Surrogate-model predictions for possibly hypothetical materials (not calculations):

compound & method & remark & conduction offset (film less substrate) [eV] \\
\hline
SrNb₂O₆ (010) (P2₁/c)/La₂O₃ (110) (Ia-3) & ML-r2SCAN+rVV10 with HSE06 band edges & - & -1.10 \\
GaP (110) (F-43m)/MnF₂ (100) (P4₂/mnm) & ML-r2SCAN+rVV10 with HSE06 band edges & - & -0.86 \\
Ba₃SiO₅ (001) (I4/mcm)/HfZrO₄ (001) (P2₁) [ferroelectric hafnia (100)] & ML-r2SCAN+rVV10 with HSE06 band edges & - & 1.17 \\
SrGd₂O₄ (001) (Pnma)/KAuO₂ (010) (Pmmm) & ML-r2SCAN+rVV10 with HSE06 band edges & 4f levels left out & 1.72 \\
GaN (0001)A (P6₃mc)/PbZrO₃ (100) (Pbam) & ML-r2SCAN+rVV10 with HSE06 band edges & - & -1.20 \\
Pna21 CdP2(010) on Fm-3m ZrO2(110), fit 2 & ML-r2SCAN+rVV10 with HSE06 band edges & - & -0.14 \\
CdSe (110) (F-43m)/ZrO₂ (110) (Fm-3m) & ML-r2SCAN+rVV10 with HSE06 band edges & - & -1.84 \\
Fm-3m MgO(100) on Pna21 BiInO3(100) & ML-r2SCAN+rVV10 with HSE06 band edges & - & 2.71 \\